Surrogate-model predictions for known or invented materials (not simulated directly).

Task: estimate the ML-HSE06 result for Li3CrF6 (C2/c).
Answer: estimated energy band gap 5.85 eV

Task: estimate the ML-HSE06 result for Mn3BiSe8 (R-3m).
Answer: estimated energy band gap 0.00 eV

Task: estimate the ML-HSE06 result for MgRh2Sn (Imma).
Answer: estimated energy band gap 0.00 eV

Task: estimate the ML-HSE06 result for In(IO3)3 (P21/c).
Answer: estimated energy band gap 4.79 eV

Task: estimate the ML-HSE06 result for Zn3Be2O5 (P21/c).
Answer: estimated energy band gap 3.89 eV

Q: What does ML-GW (G0W0 from HSE06) give for HfZrO (P21/c)?
A: The estimated energy band gap is 0.24 eV.

Q: What does ML-HSE06 give for C2H10Ce2F10N2 (C2/c)?
A: The estimated energy band gap is 3.93 eV.

Task: estimate the ML-DD-RSH-CAM with spin-orbit coupling result for K3Rb3Nb2O4F8 (Pc).
Answer: estimated energy band gap 7.85 eV

Task: estimate the ML-HSE06 result for YAuBi2 (P4/nmm).
Answer: estimated energy band gap 0.00 eV

Q: What does ML-DD-r2SCANH with spin-orbit coupling give for RbBiSiTe4 (P21/c)?
A: The estimated energy band gap is 1.37 eV.

Task: estimate the ML-HSE06 result for Cs3SbS4·H2O (P21/c).
Answer: estimated energy band gap 3.42 eV

Q: What does ML-DD-r2SCANH with spin-orbit coupling give for Na2Cu2MgMnTe4 (Pm)?
A: The estimated energy band gap is 1.91 eV.

Q: What does ML-HSE06+D3 give for Sr5As2Te2 (Cmcm)?
A: The estimated energy band gap is 1.57 eV.

Task: estimate the ML-HSE06 result for NaCaPaS4 (R3).
Answer: estimated energy band gap 2.93 eV

Task: estimate the ML-HSE06 result for Li4InGa3O8 (R-3m).
Answer: estimated energy band gap 5.02 eV

Task: estimate the ML-HSE06 result for Cs3Mg4Br11 (P1).
Answer: estimated energy band gap 5.04 eV

Q: What does ML-HSE06 give for HfGeB2P2H4O6 (R3m)?
A: The estimated energy band gap is 4.33 eV.

Task: estimate the ML-HSE06 result for La3GdV4O16 (Amm2).
Answer: estimated energy band gap 4.70 eV

Q: What does ML-HSE06 with spin-orbit coupling give for Ca2Hf3S8 (Pbam)?
A: The estimated energy band gap is 2.22 eV.

Task: estimate the ML-HSE06 result for Na4CaO3 (P21/c).
Answer: estimated energy band gap 3.60 eV

Task: estimate the ML-DD-r2SCANH with spin-orbit coupling result for CsIn3S5 (P21/c).
Answer: estimated energy band gap 3.48 eV

Task: estimate the ML-HSE06 result for MgHgZn2Se4 (I-42m).
Answer: estimated energy band gap 1.97 eV

Task: estimate the ML-HSE06 result for HgMo6O18 (P6).
Answer: estimated energy band gap 1.33 eV

Task: estimate the ML-HSE06 result for Li2CaHf2N4 (R-3m).
Answer: estimated energy band gap 2.05 eV